Surrogate-model predictions

{"formula": "CuAu(101) on Sr-ended SrHfO3(010) (orthorhombic perovskite structure)", "xc": "surrogate r2SCAN+rVV10", "remark": "this method failed a lab check: a work of adhesion's change between two substrates", "work of interfacial separation per unit area [J/m^2]": 0.95}
{"formula": "P-43m Cu3TaSe4(100) on I-42d SiO2(001)", "xc": "surrogate r2SCAN+rVV10", "interface separation energy [J/m^2]": 0.71}
{"formula": "P4/mmm TiAl(110) on P4/nmm SnO(001)", "xc": "surrogate r2SCAN+rVV10", "remark": "this method failed a lab check: work of separation", "interface separation energy [J/m^2]": 0.97}
{"formula": "rhombohedral PdCoO2(01-12) on top of cubic lithium chloride (100)", "xc": "surrogate r2SCAN+rVV10", "remark": "this method failed a lab check: work of separation", "interface separation energy [J/m^2]": 0.53}
{"formula": "P-3m1 Cs2PtC2(10-10) on Fm-3m BaF2(111)", "xc": "surrogate r2SCAN+rVV10", "interface separation energy [J/m^2]": 0.19}
{"formula": "cubic potassium hexachloropalladate(IV) (111) on top of indium monoselenide (0001) [P63/mmc]", "xc": "surrogate r2SCAN+rVV10", "interface separation energy [J/m^2]": 0.23}
{"formula": "tetragonal NbPd3(101) on top of cubic hafnium nitride (100)", "xc": "surrogate r2SCAN+rVV10", "interface separation energy [J/m^2]": 2.73}
{"formula": "hexagonal samarium(0001) on top of cubic lead selenide (111)", "xc": "surrogate r2SCAN+rVV10", "remark": "this method failed a lab check: work of separation", "interface separation energy [J/m^2]": 1.89}
{"formula": "monoclinic Ir4Si5(001) on top of orthorhombic Ag3Sn(100)", "xc": "surrogate r2SCAN+rVV10", "interface separation energy [J/m^2]": 2.16}
{"formula": "tetragonal Cr5B3(101) on top of CsCl-type HoHg(100)", "xc": "surrogate r2SCAN+rVV10", "interface separation energy [J/m^2]": 3.93}
{"formula": "α-Ta(110) on top of rock-salt gadolinium antimonide (100)", "xc": "surrogate r2SCAN+rVV10", "interface separation energy [J/m^2]": 2.97}
{"formula": "tetragonal Pt3Ge(211) on top of L12 NbRh3(110)", "xc": "surrogate r2SCAN+rVV10", "interface separation energy [J/m^2]": 4.78}
{"formula": "hexagonal titanium diboride (10-11) on top of cubic lutetium monosulfide (100)", "xc": "surrogate r2SCAN+rVV10", "interface separation energy [J/m^2]": 1.84}
{"formula": "P63/mmc AuSn(0001) on Pnma YCuS2(001)", "xc": "surrogate r2SCAN+rVV10", "remark": "this method failed a lab check: work of separation", "interface separation energy [J/m^2]": 0.58}
{"formula": "orthorhombic molybdenum diphosphide (010) on top of rhombohedral bismuth(01-12)", "xc": "surrogate r2SCAN+rVV10", "interface separation energy [J/m^2]": 0.71}
{"formula": "gold(111)/titanium dioxide (001) (anatase type)", "xc": "surrogate r2SCAN+rVV10", "remark": "this method failed a lab check: a work of adhesion's change between two substrates", "work of interfacial separation per unit area [J/m^2]": 0.64}
{"formula": "tetragonal Nb3Si2(110) on top of hexagonal beryllium(0001)", "xc": "surrogate r2SCAN+rVV10", "interface separation energy [J/m^2]": 3.67}
{"formula": "hexagonal AuSn(10-10) on top of orthorhombic magnesium tetraboride (001)", "xc": "surrogate r2SCAN+rVV10", "remark": "this method failed a lab check: work of separation", "interface separation energy [J/m^2]": 1.85}
{"formula": "Fm-3m Pt(110) on I4/mmm SnF4(001)", "xc": "surrogate r2SCAN+rVV10", "remark": "this method failed a lab check: work of separation", "interface separation energy [J/m^2]": 0.48}
{"formula": "fcc copper(111) on top of cubic boron nitride (100)", "xc": "surrogate r2SCAN+rVV10", "remark": "this method failed a lab check: work of separation", "interface separation energy [J/m^2]": 2.05}
{"formula": "Pm-3m LaPb3(110) on R3m GeTe(11-20)", "xc": "surrogate r2SCAN+rVV10", "remark": "this method failed a lab check: work of separation", "interface separation energy [J/m^2]": 0.93}
{"formula": "P-3m1 Pr2O3(01-11) on Fm-3m ThO2(110)", "xc": "surrogate r2SCAN+rVV10", "interface separation energy [J/m^2]": 1.27}
{"formula": "Fd-3m Bi2Ru2O7(100) on Im-3m Ta(100)", "xc": "surrogate r2SCAN+rVV10", "interface separation energy [J/m^2]": 5.06}
{"formula": "P42/mnm TaO2(110) on Pnma PtGe(011)", "xc": "surrogate r2SCAN+rVV10", "interface separation energy [J/m^2]": 1.15}